{"formula": "RhPtB", "sg": "No. 43", "xc": "ML-DFT (r2SCAN)", "E_coh (SOC) [eV/atom]": 5.86}
{"formula": "Ge3O4", "sg": "No. 55", "xc": "ML-DFT (r2SCAN)", "refr. index": 2.26}
{"formula": "Nb3BSF16", "sg": "No. 4", "xc": "ML-r2SCAN+rVV10", "cohesive energy [eV/atom]": 5.21}
{"formula": "Ca2VIr4Ge3", "sg": "No. 115", "xc": "ML-DFT (r2SCAN)", "Drude plasma energy (maximum over directions) [eV]": 2.81}
{"formula": "Ga2AsP", "sg": "P-4m2", "case": "C on P's site", "xc": "ML-hybrid DFT (HSE06)", "remark": "further charges may be stable", "(0/1-) CTL below the CBM [eV]": 1.86}
{"formula": "Sr9Ca2Bi3As10", "sg": "No. 38", "case": "neutral strontium vacancy, Sr-rich", "xc": "ML-r2SCAN+rVV10", "unrelaxed defect formation energy [eV]": 4.38}
{"formula": "MnMo2O5", "sg": "No. 60", "xc": "ML-r2SCAN+U", "C11 [GPa]": 265}
{"formula": "BaCd3Cu2SiTeSe6", "sg": "No. 2", "xc": "ML-r2SCAN with spin–orbit coupling", "valence-band linear Rashba/Dresselhaus spin-splitting coefficient [eV Å]": 0.0358}